Learned estimates of DFT results for known or invented materials.

[ML-r2SCAN] amorphous Co40B21Fe24Zr15 (remark: a learned potential made the glass): formation energy = -0.10 eV/atom
[ML-r²SCAN+rVV10] Ta0.85Mg0.15O2.275 glass (remark: a learned potential made the glass): formation energy = -3.04 eV/atom